* Zr2Te3 [P21/m]: ML-r²SCAN+rVV10 estimated energy gap 0.00 eV
* C₁₈H₁₂N₂O₂ [C2]: ML-r²SCAN+rVV10 estimated energy gap 2.62 eV
* Ba3Ga3PaSi2O14 [P321]: ML-r²SCAN estimated energy gap 3.93 eV
* SbTiRuO6 [P312]: ML-r²SCAN+rVV10 estimated energy gap 0.14 eV
* ScIrCuGe2 [I-4m2]: ML-r²SCAN estimated energy gap 0.00 eV
* U₃In₂S₄ [C2/m]: ML-r²SCAN estimated energy gap 0.00 eV
* InCo₅ [P4/mmm]: ML-r²SCAN estimated energy gap 0.00 eV
* Sr₂Cu₁₀AgSb₄Mo [P1]: ML-r²SCAN estimated energy gap 0.00 eV
* SnScAsSe₅ [Pmc2₁]: ML-r²SCAN+rVV10 estimated energy gap 0.46 eV
* Bi₃RhCo₂ [P6₃/mcm]: ML-r²SCAN+rVV10 estimated energy gap 0.00 eV
* AgRhSe2 [P63/mmc]: ML-r²SCAN+rVV10 estimated energy gap 0.44 eV
* Nb₃SeBr₃Cl₄ [P3m1]: ML-r²SCAN+D4 estimated energy gap 1.00 eV